{"compound": "AlIn7P4N12", "space_group": "R-3", "system": "neutral N vacancy, N-rich", "method": "ML-r²SCAN", "E_f [eV]": 1.65}
{"compound": "SbSi2O5 (012) surface", "space_group": "Cmcm", "method": "ML-r²SCAN", "surface energy σ [J m-2]": 0.40}
{"compound": "AgInS2(101) (I-42d)/Mg3NF3(100) (Pm-3m) interface", "method": "ML-r2SCAN+rVV10 with HSE06 band edges", "valence band discontinuity ΔE_v (positive if higher in AgInS2) [eV]": 1.39}
{"compound": "BaMoO4(112) (I41/a)/GaN(110) (F-43m) interface", "method": "ML-r2SCAN+rVV10 with HSE06 band edges", "valence band discontinuity ΔE_v (positive if higher in BaMoO4) [eV]": -2.29}
{"compound": "GaN(000-1)/La2Sb interface", "method": "ML-r2SCAN with HSE06 band edges", "remark": "this method failed a lab check", "E_c − E_F at the interface [eV]": 0.98}
{"compound": "Cl12BiNb3O16 (11-20) surface", "space_group": "R3m", "method": "ML-r²SCAN", "surface energy σ [J m-2]": 0.17}
{"compound": "CuHfTe2 (10-13) surface", "space_group": "P3m1", "method": "ML-r²SCAN", "E_vac − E_F [eV]": 4.24}
{"compound": "Ag17S8 (100) surface", "space_group": "P2", "method": "ML-r²SCAN", "surface energy σ [J m-2]": 0.37}
{"compound": "Ra4Ti3O10", "space_group": "Amm2", "method": "ML-r²SCAN", "static dielectric constant": 36.4}
{"compound": "TiIrAgAl", "space_group": "F-43m", "method": "ML-HSE06", "predicted bandgap energy [eV]": 0.00}
{"compound": "Pm-3m ScPt3(100) on P63/mmc AgAlO2(10-10)", "method": "ML-r2SCAN+rVV10 with HSE06 band edges", "remark": "this method failed a lab check", "E_c − E_F at the interface [eV]": 0.83}
{"compound": "K2ZrMoW2N8", "space_group": "P212121", "system": "K_Zr–Zr_K double antisite, charge: 0", "method": "ML-r²SCAN", "formation energy of a pair of neighbouring anti-site defects [eV]": 3.05}
{"compound": "amorphous S0.4As0.31Ge0.23Ga0.06", "method": "ML-HSE06", "remark": "a learned potential made the glass", "predicted band gap excluding tail states [eV]": 2.11}
{"compound": "Cr", "space_group": "Im-3m", "system": "single niobium impurity atom", "method": "ML-r²SCAN", "impurity solution energy relative to its pure element [eV]": 0.77}
{"compound": "CuPGeSe4", "space_group": "I-4", "system": "(110) surface", "method": "ML-r²SCAN", "surface energy σ [J m-2]": 0.26}
{"compound": "MnV2O7", "space_group": "Pa-3", "method": "ML-HSE06", "high-frequency dielectric constant ε_∞": 4.62}
{"compound": "Cu2HgSiSe4", "space_group": "I-42m", "method": "ML-HSE06+D3", "remark": "without LO-TO splitting", "highest optical phonon frequency at Γ [1/cm]": 426}
{"compound": "Hf0.8Ta0.2O2.1/Si insulator-semiconductor interface", "method": "ML-r2SCAN with hybrid band edges", "remark": "a learned potential made the glass; this method failed a lab check", "conduction band discontinuity ΔE_c (positive if higher in Hf0.8Ta0.2O2.1) [eV]": 1.24}
{"compound": "amorphous S0.34Ge0.31As0.31Se0.04", "method": "ML-HSE06", "remark": "a learned potential made the glass", "predicted band gap excluding tail states [eV]": 1.97}
{"compound": "VFeAg8", "space_group": "P-31c", "method": "ML-HSE06", "predicted bandgap energy [eV]": 0.00}
{"compound": "3C-SiC(110)/ReSi interface", "method": "ML-r²SCAN", "interface energy per unit area [J m-2]": 2.40}
{"compound": "Ba5CaZn3O9", "space_group": "P4/nmm", "method": "ML-r2SCAN, averaged at 300 K, over all directions", "average hole effective mass [mₑ]": 1.34}
{"compound": "BiNbO4", "space_group": "P3", "system": "Va_O× center, O-rich", "method": "ML-r2SCAN+U", "E_f [eV]": 4.35}
{"compound": "amorphous Si0.67Ba0.22B0.11O1.72", "method": "ML-r2SCAN with HSE06's shift", "remark": "a learned potential made the glass; this method failed a lab check", "predicted Tauc-plot optical bandgap [eV]": 6.44}
{"compound": "TaBe9Ru5", "space_group": "R-3", "method": "ML-r²SCAN", "plasma energy [eV]": 3.44}
{"compound": "In0.4375Ga0.5625As0.5625P0.4375/In0.125Al0.875P0.875Sb0.125 heterostructure, strained to Al0.4375Ga0.5625As (001)", "method": "ML-HSE06+SOC", "remark": "this method failed a lab check", "valence band discontinuity ΔE_v (positive if higher in In0.4375Ga0.5625As0.5625P0.4375) [eV]": 0.43}
{"compound": "Cu2AlSi", "space_group": "P4mm", "method": "ML-r²SCAN", "predicted bandgap energy [eV]": 0.00}
{"compound": "Cu2HgSiSe3S", "space_group": "Cm", "system": "Va_Se center", "method": "ML-HSE06", "remark": "further charges may be stable", "(0/-1) defect level above the top of the valence band [eV]": 1.05}
{"compound": "amorphous As0.33Te0.28Ge0.16Sb0.15Se0.08", "method": "an ML model of a learned potential", "density ρ [g/cc]": 5.25}
{"compound": "Co2TeO6", "space_group": "P321", "system": "(20-21) surface", "method": "ML-r²SCAN", "surface energy σ [J m-2]": 1.38}
{"compound": "Fr2TiW3O12", "space_group": "R-3m", "method": "ML-DD-RSH-CAM with spin-orbit coupling", "predicted bandgap energy [eV]": 4.51}
{"compound": "Al34Ge15TeCS20", "space_group": "R3c", "method": "ML-r²SCAN", "average electron effective mass [mₑ]": 0.43}